Estimates for ideal, clean interfaces

According to estimated r2SCAN+rVV10, double perovskite Ca3WO6(001)/orthorhombic Sb2Se3(100) has a work of separation (WoS) of 0.59 J m⁻².

According to estimated r2SCAN+rVV10, tetragonal TaO2(101)/TiO2(101) [I4_1/amd] (remark: this method failed a lab check: work of separation) has a work of separation (WoS) of 1.97 J m⁻².

At the estimated r2SCAN+rVV10 level, orthorhombic InS(010)/α-CaF2(111) shows a work of separation (WoS) of 0.38 J m⁻².

At the estimated r2SCAN+rVV10 level, hexagonal AlB2(0001)/hexagonal BeO(10-10) (remark: this method failed a lab check: work of separation) shows a work of separation (WoS) of 0.84 J m⁻².

According to estimated r2SCAN+rVV10, normal spinel MgIn2S4(100)/cubic LaN(100) has a work of separation (WoS) of 0.76 J m⁻².

According to estimated r2SCAN+rVV10, anti-ThCr2Si2-type Gd2BiO2(001)/cubic ZrB12(111) has a work of separation (WoS) of 3.88 J m⁻².

At the estimated r2SCAN+rVV10 level, Pm-3m YPd3(100) on P-3m1 Ho2O2Se(01-11) (remark: this method failed a lab check: work of separation) shows a work of separation (WoS) of 1.71 J m⁻².

According to estimated r2SCAN+rVV10, Rh(111)/calcite-type MgCO3(10−14) (remark: this method failed a lab check: a work of adhesion's change between two substrates) has an interfacial cleavage energy of 0.64 J m⁻².

According to estimated r2SCAN+rVV10, hexagonal Ta3AlC2(0001)/hexagonal Ti2InN(0001) has a work of separation (WoS) of 5.85 J m⁻².

According to estimated r2SCAN+rVV10, orthorhombic Cu3Sn(100)/rhombohedral Ba2PCl(0001) (remark: this method failed a lab check: work of separation) has a work of separation (WoS) of 0.46 J m⁻².

At the estimated r2SCAN+rVV10 level, rock-salt NbN(100)/δ-TaNi3(010) shows a work of separation (WoS) of 4.2 J m⁻².

According to estimated r2SCAN+rVV10, body-centered cubic Na(100)/tetragonal TiH2(101) has a work of separation (WoS) of 0.71 J m⁻².

According to estimated r2SCAN+rVV10, tetragonal TiAl(001)/hexagonal Ti(10-10) has a work of separation (WoS) of 4.32 J m⁻².

According to estimated r2SCAN+rVV10, tetragonal NbAs(001)/trigonal La2O3(01-11) (remark: this method failed a lab check: work of separation) has a work of separation (WoS) of 1.71 J m⁻².

According to estimated r2SCAN+rVV10, In(101)/C49-type HfSi2(111) (remark: this method has passed no lab check, and failed one on pairs that react) has an interfacial cleavage energy of 1.39 J m⁻².

At the estimated r2SCAN+rVV10 level, 3C-Ag(111)/zircon TbVO4(110) (remark: this method failed a lab check: work of separation) shows a work of separation (WoS) of 0.69 J m⁻².

At the estimated r2SCAN+rVV10 level, orthorhombic CoB(001)/body-centered cubic Na(100) shows a work of separation (WoS) of 1.59 J m⁻².

According to estimated r2SCAN+rVV10, Ce(111) on Al2O3(11−20) (corundum structure) (remark: this method failed a lab check: a work of adhesion's change between two substrates) has an interfacial cleavage energy of 1.81 J m⁻².

At the estimated r2SCAN+rVV10 level, hexagonal WN(10-12)/inverse perovskite Ti3AlN(110) shows a work of separation (WoS) of 5.31 J m⁻².

According to estimated r2SCAN+rVV10, Ti(0001)/fluorite-type PbF2(110) (remark: this method failed a lab check: a work of adhesion's change between two substrates) has an interfacial cleavage energy of 2.84 J m⁻².

At the estimated r2SCAN+rVV10 level, spinel MgSc2S4(100)/orthorhombic ZnAs(100) shows a work of separation (WoS) of 1.14 J m⁻².

At the estimated r2SCAN+rVV10 level, orthorhombic LaRhO3(001)/trigonal Si3N4(10-10) shows a work of separation (WoS) of 4.36 J m⁻².

At the estimated r2SCAN+rVV10 level, Ba(110)/Zr-terminated orthorhombic perovskite-type SrZrO3(010) (remark: this method failed a lab check: a work of adhesion's change between two substrates) shows an interfacial cleavage energy of 1.31 J m⁻².

According to estimated r2SCAN+rVV10, hexagonal CaAgP(0001)/hexagonal InN(0001)B has a work of separation (WoS) of 1.79 J m⁻².